Output of a DFT surrogate (not calculations).

[ML-r²SCAN with HSE06 band edges] Ag₂ZnGeS₄ (I4̄), N dopant on a Ge site (remark: further charges may be stable): transition level above valence band (+1/0) = 1.03 eV
[ML-r²SCAN] Ba2Sr2ZnCo3Tc9 (C2): resistivity at 300 K = 134 μΩ cm
[ML-HSE06 with spin–orbit coupling] AlSb₀.₀₆₂₅P₀.₉₃₇₅/In₀.₀₆₂₅Ga₀.₉₃₇₅As₀.₄₃₇₅P₀.₅₆₂₅ interface on GaP(110) (remark: this method failed a lab check): hole barrier from the first layer into the second = -0.60 eV
[ML-r²SCAN] La₅Ga₉Ge₂Ir₄Pt₂ (P6₃/mmc): predicted band gap = 0.00 eV
[ML-r²SCAN+rVV10] Cs₂K₂NiWCl₁₁ (C2): shear modulus = 7.1 GPa
[ML-HSE06 with spin–orbit coupling] GaSb₀.₇₅As₀.₂₅/Ga₀.₃₇₅In₀.₆₂₅P interface on InAs(001) (remark: this method failed a lab check): electron barrier from the first layer into the second = -0.14 eV
[ML-r²SCAN] HfZn₂Ge₂ (Cmcm), (010) surface plane: work function = 4.25 eV
[ML-r²SCAN with HSE06 band edges] CoGe2O3 (Pnma), Ge on Co's site, in the growth that favours it most (remark: further charges may be stable): formation energy with Fermi level in mid gap = 1.64 eV
[ML-r²SCAN with HSE06 band edges] PtGe on 4H-SiC(0001) (remark: this method failed a lab check): electron barrier = 1.77 eV
[ML-r²SCAN with HSE06 band edges] BeZnSi₂N₄ (I4̄), Li dopant on a Be site (remark: further charges may be stable): transition level above valence band (0/-1) = 0.97 eV
[ML-r²SCAN] ordered Mg₁.₇₅Zn₀.₂₅Ti₃ (P1̄): plasma frequency = 1.59 eV
[ML-HSE06 with spin–orbit coupling] GaP₀.₀₆₂₅As₀.₉₃₇₅/Al₀.₉₃₇₅In₀.₀₆₂₅As interface on Al₀.₆₂₅Ga₀.₃₇₅As(001) (remark: this method failed a lab check): hole barrier from the first layer into the second = 0.50 eV
[ML-r²SCAN+rVV10] NiSe (R3̄m): bulk modulus = 60 GPa
[ML-r²SCAN+rVV10] La(111) on SiO2(101) (α-cristobalite structure) (remark: this method failed a lab check): work of separation = 0.57 J/m²
[ML-r²SCAN] ordered Hf₁.₅Ti₄.₅FeSb₂ (P1): predicted band gap = 0.00 eV
[ML-r²SCAN] CaInAgHgO₄ (Pmn2₁): static permittivity = 10.9